Estimates from a network trained on simulations for real and hypothetical materials.

## melt-quenched amorphous Al0.74Ge0.19Mg0.07O1.56
ML-HSE results
remark: a learned potential made the glass
predicted gap with tail states: 4.90 eV

## melt-quenched amorphous Al0.37Y0.33Si0.3O1.65
ML-HSE results
remark: a learned potential made the glass
predicted gap with tail states: 5.56 eV

## melt-quenched amorphous Ge0.29Si0.21Te0.41S0.09
ML-r²SCAN+D3 results
remark: a learned potential made the glass
predicted gap without tail states: 1.21 eV

## amorphous Ge15As18Se67
ML-HSE results
remark: a learned potential made the glass
predicted gap without tail states: 2.35 eV

## melt-quenched amorphous Ge0.51Si0.2Sb0.04S0.25
ML-HSE results
remark: a learned potential made the glass
predicted gap without tail states: 1.69 eV

## melt-quenched amorphous SiTiAlOxNy (Si:Ti:Al = 90:6:4, O:N = 84:16)
ML-HSE results
remark: a learned potential made the glass
predicted gap with tail states: 3.69 eV

## amorphous Y51Si37Mg12 oxide
ML-r²SCAN results
remark: a learned potential made the glass
predicted gap with tail states: 4.49 eV

## amorphous Sb10Ge6Te84
ML-HSE results
remark: a learned potential made the glass
predicted gap without tail states: 1.11 eV